Crystal; Functional; Remark; Separation work [J m-2]
Ni(001) on Si-ended La2SiO5(010) (X1 oxyorthosilicate structure); ML-r2SCAN+rVV10; this method failed a lab check; 1.24
Rh(001)/C54-structured TiSi2(111); ML-r2SCAN+rVV10; this method failed a lab check; 5.00
Re(0001)/WB(112); ML-r2SCAN+rVV10; this method failed a lab check; 5.07
RuAl(110)/Ti-terminated Ti3AlC2(0001); ML-r2SCAN+rVV10; this method failed a lab check; 4.98
Mg(0001)/HfN(001); ML-r2SCAN+rVV10; this method failed a lab check; 1.50
AgMg(110)/PdCoO2(01−12); ML-r2SCAN+rVV10; this method failed a lab check; 2.25
Zr(0001)/Ta2C(01−11); ML-r2SCAN+rVV10; this method failed a lab check; 4.10
Fe(110)/NiSi2(111); ML-r2SCAN+rVV10; this method failed a lab check; 3.59
Rh(111)/C49-structured TiSi2(111); ML-r2SCAN+rVV10; this method failed a lab check; 4.64
RuAl(110)/Ti-terminated Ti5Si3(10−11); ML-r2SCAN+rVV10; this method failed a lab check; 4.04
K(110)/TaN-terminated ε-TaN-structured TaN(11−21); ML-r2SCAN+rVV10; this method failed a lab check; 0.88
AgMg(110) on Nb-ended NbB2(0001) (aluminium diboride structure); ML-r2SCAN+rVV10; this method failed a lab check; 3.15
In(101)/RuO2(100); ML-r2SCAN+rVV10; this method failed a lab check; 1.79
Ni(111)/HfSi2(111); ML-r2SCAN+rVV10; this method failed a lab check; 3.87
Ga(010) on Ta2Si(112) (CuAl2 structure); ML-r2SCAN+rVV10; this method failed a lab check; 2.94
Au(001)/K-terminated KMgF3(001); ML-r2SCAN+rVV10; this method failed a lab check; 0.35